Estimates for ideal, clean interfaces

PtSn2(111) [Fm-3m] on an YSi2(11-20) [P6/mmm] substrate
functional: ML-r²SCAN+rVV10
separation work: 1.07 J/m²

Yb(100) [Fm-3m] on a Nb2GaC(0001) [P63/mmc] substrate
functional: ML-r²SCAN+rVV10
separation work: 2.56 J/m²

Hf(0001) on top of wolframite-structured MgWO4(010)
functional: ML-r²SCAN+rVV10
remark: this method failed a lab check: a work of adhesion's change between two substrates
ideal work of separation (W_sep): 2.32 J/m²

Pd2Si(10-10) [P-62m] on a Ta(110) [Im-3m] substrate
functional: ML-r²SCAN+rVV10
separation work: 4.36 J/m²

OsAl2(001) [I4/mmm] on a Ba2PdF6(100) [Cmce] substrate
functional: ML-r²SCAN+rVV10
separation work: 1.7 J/m²

LaFeO3(100) [Pnma] on an YScO3(100) [Pnma] substrate
functional: ML-r²SCAN+rVV10
separation work: 3.08 J/m²

Mo(110) [Im-3m] on a TeO3(01-12) [R-3c] substrate
functional: ML-r²SCAN+rVV10
remark: this method failed a lab check: work of separation
separation work: 6.79 J/m²

GaGeTe(0001) [R-3m] on a Mg3Sb2(0001) [P-3m1] substrate
functional: ML-r²SCAN+rVV10
separation work: 0.3 J/m²

Sn(110) [I41/amd] on a K2MgH4(001) [I4/mmm] substrate
functional: ML-r²SCAN+rVV10
remark: this method failed a lab check: work of separation
separation work: 0.35 J/m²

Ti5Si3(0001) [P63/mcm] on a BaSnF6(11-20) [R-3] substrate
functional: ML-r²SCAN+rVV10
remark: this method failed a lab check: work of separation
separation work: 1.95 J/m²

Ag(111) on RhSi(001) (FeSi structure)
functional: ML-r²SCAN+rVV10
remark: this method has passed no lab check, and failed one on pairs that react
ideal work of separation (W_sep): 2.12 J/m²

Sb(0001) on top of rock salt-structured HfN(001)
functional: ML-r²SCAN+rVV10
remark: this method has passed no lab check, and failed one on pairs that react
ideal work of separation (W_sep): 1.24 J/m²

Im-3m W(111) on P-3m1 HfSe2(0001)
functional: ML-r²SCAN+rVV10
remark: this method failed a lab check: work of separation
separation work: 1.47 J/m²

CsBr(110) [Pm-3m] on a Ba3W2O9(01-12) [R-3c] substrate
functional: ML-r²SCAN+rVV10
separation work: 0.49 J/m²

P-4m2 Ga2AsP(001) [zincblende (100)] on P21/c Bi2O3(10-1)
functional: ML-r²SCAN+rVV10
separation work: 0.82 J/m²

YPt2(111) [Fd-3m] on a NbTe4(111) [P4/mcc] substrate
functional: ML-r²SCAN+rVV10
separation work: 2.48 J/m²

P63/mmc MoTe2(0001) on Fm-3m PbSe(100)
functional: ML-r²SCAN+rVV10
separation work: 0.38 J/m²

ThRh3(111) [Pm-3m] on a Cu3Al(100) [Pmmn] substrate
functional: ML-r²SCAN+rVV10
separation work: 3.56 J/m²

R-3m AgInO2(01-12) on I41/a ZrGeO4(112)
functional: ML-r²SCAN+rVV10
separation work: 1.46 J/m²

Ba(110) on top of rock salt-structured ZrN(001)
functional: ML-r²SCAN+rVV10
remark: this method has passed no lab check, and failed one on pairs that react
ideal work of separation (W_sep): 0.98 J/m²

Fm-3m DyH2(111) on P-3m1 BaMg2Bi2(0001)
functional: ML-r²SCAN+rVV10
remark: this method failed a lab check: work of separation
separation work: 0.93 J/m²

LaRu2(110) [Fd-3m] on a LaCu2(0001) [P6/mmm] substrate
functional: ML-r²SCAN+rVV10
separation work: 3.36 J/m²

GaPO4(10-12) [P3121] on a Bi2Al4O9(100) [Pbam] substrate
functional: ML-r²SCAN+rVV10
separation work: 0.57 J/m²

C2/c LuNbO4(010) on Pna21 ZnSiN2(010)
functional: ML-r²SCAN+rVV10
separation work: 2.65 J/m²